ML SnSe₂/Nb₂CS₂ interface; ML-r²SCAN+rVV10 with HSE06 band edges (remark: this method failed a lab check); n-type Schottky barrier height 0.6 eV
monolayer Bi2Se3 on Ir(111); ML-r²SCAN+rVV10 with HSE06 band edges (remark: this method failed a lab check); n-type Schottky barrier height -0.6 eV
ML ZrNCl/AuIn₂(111) interface; ML-r²SCAN+rVV10 with HSE06 band edges (remark: this method failed a lab check); n-type Schottky barrier height 0.2 eV
ML Bi₂Se₃/Pd(100) interface; ML-r²SCAN+rVV10 with HSE06 band edges (remark: this method failed a lab check); n-type Schottky barrier height -0.5 eV
ML MoSSe (Se side down)/As(0001) interface; ML-r²SCAN+rVV10 with HSE06 band edges (remark: this method failed a lab check); n-type Schottky barrier height 0.7 eV
monolayer MoSi2N4 on Nb2CS2; ML-r²SCAN+rVV10 with HSE06 band edges (remark: this method failed a lab check); n-type Schottky barrier height 1.9 eV
ML α-In₂Se₃ (tetrahedral In down)/Zn(0001) interface; ML-r²SCAN+rVV10 with HSE06 band edges (remark: this method failed a lab check); n-type Schottky barrier height 0.2 eV
ML α-In₂Se₃ (tetrahedral In down)/NiAl(110) interface; ML-r²SCAN+rVV10 with HSE06 band edges (remark: this method failed a lab check); n-type Schottky barrier height 0.6 eV
monolayer GeS on Au(110); ML-r²SCAN+rVV10 with HSE06 band edges (remark: this method failed a lab check); n-type Schottky barrier height 1.0 eV
ML MoSSe (S side down)/In(001) interface; ML-r²SCAN+rVV10 with HSE06 band edges (remark: this method failed a lab check); n-type Schottky barrier height 0.3 eV
ML BiOBr/NiAl(110) interface; ML-r²SCAN+rVV10 with HSE06 band edges (remark: this method failed a lab check); n-type Schottky barrier height -0.1 eV
ML SnO/Fe(110) interface; ML-r²SCAN+rVV10 with HSE06 band edges (remark: this method failed a lab check); n-type Schottky barrier height 1.7 eV